formula	symmetry	theory	universal elastic anisotropy (AU)
Zr₃Sc₃NiGe₆Pd	P4̄2m, no. 111	ML-r²SCAN	0.237
Ca₈SbAs₇	F4̄3m, no. 216	ML-r2SCAN+rVV10	3.1
Pt₂AuB	R3̄m, no. 166	ML-r²SCAN	1.60
Sc2Ga2In	R-3m	ML-r²SCAN	0.59
Zn₃NiAg₁₂Ru₆Pt₂	Cm, no. 8	ML-r²SCAN	1.19
LiMnSi2O6	C2/c	ML-r2SCAN+U	0.86
Al2RhIn8	P4/mmm	ML-r²SCAN	0.58
CaAu₄Fe	F4̄3m, no. 216	ML-r²SCAN	0.268